A machine-learned model estimated all of the following values to approximate the stated functional; they are not calculations or measurements. Some random noise has been added.

Within ML-DFT-HSE06, the complex binding energy (neutral pair from neutral constituents, isolated defects minus complex) for the F_O–Zn_Hf pair in HZO (Pc, modeled as an ordered alloy) comes to about 5.11 eV.
With the ML-DFT-HSE06 functional, the pair binding energy for a complex of the C-on-Se substitution and one Au atom adsorbed on the sheet at nearest-neighbour separation in single-layer MoSe₂ (remark: all defects neutral) works out to 1.7 eV.
For a system consisting of Al(111)/C49-type TiSi₂(010) with C at 12.0 atoms per nm² between film and substrate (remark: this method has passed no lab check, and failed one on pairs that react), the ML-r²SCAN+rVV10 relaxed separation energy per unit area is 1.7 J/m².
Entry for Al on In's site next to Fe on In's site in bixbyite In2O3 (Ia-3): ML-DFT-HSE06 E_bind (> 0 is attractive) for neutral pair from neutral constituents = -0.3 eV.
Note on Au(111) deposited over 10.4 atoms/nm² of Cr on TaSi₂(11-21) (remark: not checked against measurements): relaxed separation work (lower of the values for leaving the impurity on the film or on the substrate) with ML-DFT-r2SCAN is 3.0 J/m².
With ML-DFT-HSE06, the Eb (neutral pair from neutral constituents, positive means attraction) for a scandium interstitial defect neighboring a hafnium dopant on a tungsten site in 2H-WSe₂ is 1.9 eV.
ML-DFT-r2SCAN film-substrate work of separation (including relaxation, with the impurity remaining on the surface where it is more stable) for an overlayer of Cu(111) on ZrC(001) with N at 0.58 monolayer coverage at the buried interface (remark: not checked against measurements): 1.1 J/m².
We consider NiAl(110) deposited over O at 2.4 atoms per nm² on YF₃(010) (remark: not checked against measurements), for which the ML-DFT-r2SCAN work of adhesion (energy per area to part the interface into relaxed surfaces, leaving the impurity where the energy is lower) is 0.6 J/m².
ML-DFT-r2SCAN dopant segregation energy (best interface site relative to the semiconductor interior, negative if the interface is preferred) for a single Mg atom replacing Ge at the interface of Ge(001) with an overlayer of Hf₂Si (CuAl2 type) (remark: an idealized interface): -1.8 eV.
The ML-DFT-HSE06 data give the E_bind (neutral pair from neutral constituents, energy released on pairing) for the Zr-vacancy pair (ZrW–VS) in 2H-tungsten disulphide (P63/mmc) as 0.6 eV.
Evaluating the relaxed separation energy per unit area for the Pd(001)/MoO₂(100) boundary decorated with 12.8 atoms of Cl per square nanometre (remark: not checked against measurements) with ML-DFT-r2SCAN gives 1.7 J/m².
